Machine-learning estimates, not calculations

{"formula": "HfZrO₄", "sg": "Pc", "case": "Ti_Hf–Sb_Hf, modeled as an ordered alloy", "xc": "estimated HSE06", "association energy ((Sb_Hf-Ti_Hf) (q = +1) from Sb_Hf (q = +1) + Ti_Hf (q = 0), energy released on pairing) [eV]": 0.14}
{"formula": "alpha-GaN", "case": "P_Ga–C_Ga", "xc": "ML-estimated HSE06", "association energy ((C_Ga-P_Ga) (q = +3) from C_Ga (q = +1) + P_Ga (q = +2), energy released on pairing) [eV]": 0.07}
{"formula": "2H-AlN", "case": "Liᵢ–Nb_Al", "xc": "ML-HSE06", "association energy (neutral defects, energy released on pairing) [eV]": 1.53}
{"formula": "diamond cubic Si", "case": "pair made of interstitial vanadium and substitutional gallium", "xc": "estimated HSE06", "association energy ((Ga_Si-vanadiumᵢ) (q = +1) from Ga_Si (q = -1) + vanadiumᵢ (q = +2), energy released on pairing) [eV]": 1.1}
{"formula": "α-quartz SiO₂", "sg": "P3₂21", "case": "F_O–Ba_Si", "xc": "ML-HSE06", "association energy (E_F = E_v + E_g/2, energy released on pairing) [eV]": 4.45}
{"formula": "2H-MoS₂", "sg": "P6₃/mmc", "case": "Y_Mo–Si_S", "xc": "ML-HSE06", "association energy ((Si_S-Y_Mo) (q = 0) from Si_S (q = 0) + Y_Mo (q = -1) + h⁺, energy released on pairing) [eV]": 0.83}
{"formula": "C", "sg": "Fd-3m", "case": "Cᵢ–Ru_C", "xc": "ML-HSE06", "association energy ((Ru_C-Cᵢ) (q = 0) from Ru_C (q = 0) + Cᵢ (q = 0), energy released on pairing) [eV]": 5.35}
{"formula": "C-type Y₂O₃", "case": "Zr_Y–W_Y", "xc": "ML-predicted HSE06", "association energy ((W_Y-Zr_Y) (q = -2) from W_Y (q = -1) + Zr_Y (q = -1), energy released on pairing) [eV]": 0.7}
{"formula": "zinc-blende ZnSe", "sg": "F-43m", "case": "As on Zn's site next to interstitial Cl", "xc": "surrogate HSE06", "association energy (neutral defects, energy released on pairing) [eV]": 1.72}
{"formula": "3C-SiC", "case": "P_Si–Ca_Si", "xc": "estimated HSE06", "association energy ((Ca_Si-P_Si) (q = -1) from Ca_Si (q = -2) + P_Si (q = +1), energy released on pairing) [eV]": 1.06}
{"formula": "monoclinic ZrO₂", "sg": "P2₁/c", "case": "In_Zr–B_Zr", "xc": "estimated HSE06", "association energy ((B_Zr-In_Zr) (q = +1) from B_Zr (q = +1) + In_Zr (q = 0), energy released on pairing) [eV]": 1.26}
{"formula": "zinc blende GaP", "sg": "F-43m", "case": "C_P–Be_Ga", "xc": "ML-estimated HSE06", "association energy ((Be_Ga-C_P) (q = -1) from Be_Ga (q = -1) + C_P (q = -1) + h⁺, energy released on pairing) [eV]": -0.46}
{"formula": "alpha-Ge", "case": "I_Ge–Al_Ge", "xc": "ML-HSE06", "association energy (neutral defects, energy released on pairing) [eV]": 1.66}
{"formula": "cubic GaAs", "case": "V_As–Ta_Ga", "xc": "ML-estimated HSE06", "association energy ((Ta_Ga-V_As) (q = +3) from Ta_Ga (q = +2) + V_As (q = +1), energy released on pairing) [eV]": -0.07}
{"formula": "InGaZnO₄", "sg": "P2/m", "case": "Y_Ga–P_O, modeled as an ordered alloy", "xc": "estimated HSE06", "association energy (E_F = E_v + E_g/2, energy released on pairing) [eV]": 0.22}
{"formula": "monoclinic HfO₂", "case": "Feᵢ–Sc_Hf", "xc": "ML-estimated HSE06", "association energy (neutral defects, energy released on pairing) [eV]": 3.58}
{"formula": "zinc blende SiGe", "case": "Kᵢ–Beᵢ, modeled as an ordered alloy", "xc": "ML-estimated HSE06", "association energy ((Beᵢ-Kᵢ) (q = +1) from Beᵢ (q = 0) + Kᵢ (q = +1), energy released on pairing) [eV]": 0.35}
{"formula": "2H-WS₂", "sg": "P6₃/mmc", "case": "Ta_W–Hf_W", "xc": "ML-estimated HSE06", "association energy (neutral defects, energy released on pairing) [eV]": -0.03}
{"formula": "alpha-Al₂O₃", "sg": "R-3c", "case": "P_O–Be_Al", "xc": "estimated HSE06", "association energy ((Be_Al-P_O) (q = +4) from Be_Al (q = +1) + P_O (q = +3), energy released on pairing) [eV]": 4.69}
{"formula": "cubic InP", "sg": "F-43m", "case": "W_In–La_In", "xc": "estimated HSE06", "association energy ((La_In-W_In) (q = +2) from La_In (q = 0) + W_In (q = +2), energy released on pairing) [eV]": 0.13}
{"formula": "tetragonal SrTiO3", "sg": "I4/mcm", "case": "Mg on Ti's site next to P on Ti's site", "xc": "ML-HSE06", "association energy ((Mg_Ti-P_Ti) (q = +1) from Mg_Ti (q = 0) + P_Ti (q = +1), energy released on pairing) [eV]": 0.32}
{"formula": "wurtzite ZnO", "case": "Cuᵢ–In_Zn", "xc": "estimated HSE06", "association energy (p-type limit, E_F = E_v, energy released on pairing) [eV]": -1.1}
{"formula": "hexagonal BN", "case": "Cuᵢ–N_B", "xc": "ML-estimated HSE06", "association energy ((N_B-Cuᵢ) (q = +1) from N_B (q = 0) + Cuᵢ (q = +1), energy released on pairing) [eV]": 1.18}
{"formula": "hexagonal GeO₂", "case": "La_Ge–Hf_Ge", "xc": "ML-HSE06", "association energy (Fermi level at the host's own trapped hole's level, energy released on pairing) [eV]": 0.38}